Compound, Space group, Functional, CBM effective mass [m_e]
AcAlH6, R-3m, ML-r²SCAN, 0.40
Cs8Ra4Np7TaO28, I4/mmm, ML-r²SCAN, 5.3